Every entry in this file is a machine-learned estimate of what the listed functional would return, not a calculated or measured result. Some random noise has been added.

The predicted E_bind for neutral defects (energy released on pairing) for a defect pair of an interstitial manganese atom and sulfur incorporated on the nitrogen sublattice in h-boron nitride (P63/mmc), using ML-estimated HSE06, is about 1.20 eV.
Modelling Ag(111)/anti-rutile-structured Ti₂N(101) with hydrogen at 0.27 monolayer coverage between film and substrate (remark: not checked against measurements) with ML-estimated r2SCAN, one finds that the separation energy per unit area (after relaxation, impurity kept on the side that minimizes the energy) is 1.5 J/m^2.
In the case of a single molybdenum interstitial located at the SiGe(110)/IrSi (MnP type) boundary (remark: an idealized interface), the segregation energy (minimum dopant energy over interface sites minus its energy within the semiconductor) from ML-estimated r2SCAN is -0.8 eV.
Question: For the Cu(001)/anti-anatase-structured Mo₂N(001) interface with an amount of chlorine equivalent to 0.85 ML (remark: this method has passed no lab check, and failed one on pairs that react), what is the relaxed separation work (lower of the values for leaving the impurity on the film or on the substrate) in ML-estimated r2SCAN+rVV10? Answer: 2.3 J/m^2.
ML-estimated HSE06 puts the pairing energy (isolated neutral defects minus neutral pair, positive if bound) for the 1NN complex of the carbon-on-Se substitution with the V_Mo defect in single-layer MoSe₂ at 1.06 eV.
Question: For Bi(0001)/Ti-terminated aluminium diboride-structured TiB₂(0001) with 9.5e14 fluorine atoms per square centimetre between film and substrate (remark: this method has passed no lab check, and failed one on pairs that react), what is the relaxed interfacial work of separation in ML-estimated r2SCAN+rVV10? Answer: 0.28 J/m^2.
The ML-estimated HSE06 result for the interstitial binding energy (relative to the existing neutral cluster and a distant neutral interstitial, positive if bound) of a single vanadium interstitial held at a complex of one vacancy and two P on adjoining lattice sites in diamond cubic elemental silicon (Fd-3m, #227) is about 3.1 eV.
We report the ML-estimated HSE06 pairing energy (energy cost of separating the pair) for neutral pair from neutral constituents for Ru_i–Cu_i in diamond cubic silicon (Fd-3m, cubic) as 0.7 eV.
